Values estimated by a neural network for materials that may not exist.

formula & space group & system & functional & remark & result \\
\hline
intermetallic Ti$_9$Ni$_3$Mo$_2$W$_4$ & Pm & - & ML-r2SCAN & - & estimated band gap 0.0 eV \\
TiNbFe2 & Cmmm & (021) surface & ML-r2SCAN & - & surface energy 2.5 J/m² \\
Nb(110) deposited on CaMnO$_3$(100) & - & - & ML-r2SCAN+rVV10 with HSE06 band edges & this method failed a lab check & electron barrier -0.2 eV \\
intermetallic Co$_7$W$_3$ & C2/m & - & ML-r2SCAN & - & bulk modulus 251 GPa \\
intermetallic SrPdIr & Imma & neutral Ir-site vacancy, Ir-rich & ML-r2SCAN & - & formation energy 1.3 eV \\
amorphous Si49B21Ti18Al12 oxide & - & - & ML-r2SCAN with HSE06's shift & a learned potential made the glass; this method failed a lab check & estimated Tauc gap 4.7 eV \\
Ta & Im-3m & dilute Mg solute & ML-r2SCAN & - & heat of solution from its element 1.2 eV \\
Mg5CdS6 & C2/m & Pr on Cd's site, in the growth that favours it most & ML-r2SCAN with HSE06 band edges & further charges may be stable & formation energy with Fermi level in mid gap 0.2 eV \\
non-crystalline Ta$_2$O$_5$-SiO$_2$-MgO (29.9 mol% Ta$_2$O$_5$ and 26 mol% MgO, balance SiO$_2$) & - & - & ML-r2SCAN & a learned potential made the glass & estimated gap with tail states 3.8 eV \\
amorphous Si46Al24Ho19Ti11 oxide & - & - & ML-r2SCAN & a learned potential made the glass & formation energy -3.1 eV/atom \\
amorphous Ta44Hf28Al28 oxide & - & - & ML-r2SCAN & a learned potential made the glass & static dielectric constant 15 \\
InPO$_4$(001)/TiO$_2$(100) (P4$_2$/mnm) heterojunction & - & - & ML-r2SCAN+rVV10 with HSE06 band edges & - & valence offset (film less substrate) 0.2 eV \\
Dy6Sn3Ge3Pt2Rh2 & Cmcm & - & ML-r2SCAN & - & bulk modulus 104 GPa \\
mercury bismuth selenide HgBi$_2$Se$_3$ & P2$_1$/m & - & ML-HSE06 & - & estimated band gap 0.5 eV \\
scandium titanium silver oxide ScTi$_2$Ag$_2$O$_5$ & Pm & - & ML-r2SCAN & - & plasma energy in r2SCAN 2.7 eV \\
InP/GaSb$_{0.625}$As$_{0.375}$ heterojunction, coherently strained to (110)-oriented InP & - & - & ML-HSE06 + SOC & this method failed a lab check & hole barrier from the first layer into the second -1.0 eV \\